Values estimated by a neural network for known or invented materials (not calculations).

Formula; Space group; Method; Remark; Result
melt-quenched amorphous Y–Si–B–Zr–O (12.8 at.% Y, 12.4 at.% Si, 6.6 at.% B, 4.8 at.% Zr and 63.4 at.% O); -; ML-r2SCAN with HSE06's shift; "a learned potential made the glass; this method failed a lab check"; refractive index at 633 nm 1.78
Ag9Sn2O8I; C2/m, monoclinic; ML-DFT-r2SCAN; -; resistivity times mean free path along best axis 444 ×10⁻¹⁶ Ω m²
C8H4Se4Te2; P2_1/c, monoclinic; ML-r2SCAN+rVV10 shifted to the HSE06 gap; -; direct absorption at 589 nm 0 per μm
Ta44VB90; C2/m, monoclinic; ML-DFT-r2SCAN; -; interband ε2 (1 eV) 46